Rough figures, taken from calculations and perturbed at random.

With the approximate hybrid DFT (HSE06) functional, the segregation energy (from the interior of Ge) for Sb in place of Ge or Si at the interface of Si0.5Ge0.5 on Ge(001) (1.55×10¹⁴ per cm²) (remark: the alloy is an ordered stand-in) works out to -0.15 eV.
For the energy relative to the main interface site (in place of P, in the fourth atomic layer of InP) for C replacing As or P at the interface of In0.5Al0.5As grown on InP(001) (1.43×10¹⁴ atoms/cm²), the approximate DFT (r2SCAN) value is about 0.33 eV.
Our approximate hybrid DFT (HSE06) estimate of the binding energy (positive if they attract) (between neutral defects) for the magnesium-carbon pair (Mg_B–C_B) in c-BN is about 5.60 eV.
If you need the electron barrier for a film of cubic LaPb3 (111) on cubic Li2S (111) (remark: this method failed a lab check: a barrier's change between two metals on one substrate), approximate r2SCAN+rVV10 with HSE06 band edges gives about 1.96 eV.
With the approximate hybrid DFT (HSE06) functional, the migration barrier (in all three dimensions) for Br_i diffusion in zinc-blende ZnTe (F-43m, +1 charge state) (remark: The final single points moved r2SCAN's barrier by -0.15 eV, so it depends on the k-points, or on which electronic state a run finds) works out to 1.1 eV.
Approximate r2SCAN+rVV10 with HSE06 band edges conduction offset (film less substrate) for F-43m BeTe(110) on Pnma PrScO3(100) (remark: 4f levels left out): -0.52 eV.
Checked the approximate DFT (r2SCAN) unrelaxed work of separation for the Cd3Ga/a-Al2O3 interface (remark: a learned potential made the glass) and got about 0.64 J/m².
Next is C on O's site next to Mg on Al's site in α-Al2O3 (R-3c) (remark: C_O–Mg_Al(-3) has rearranged away from the named sites), where approximate PBE0 puts the transition level above valence band (-2/-3) at 5.7 eV.
For a system consisting of B for Ge in plane 5 (site 3, with 1 Ge and 3 Si as neighbours) at a contact of amorphous Ti0.50(Si,Ge)0.50 on Si0.5Ge0.5, sample 4, the approximate r2SCAN (VASP, unrelaxed, k points: 2) segregation energy from the bulk is about -0.03 eV.
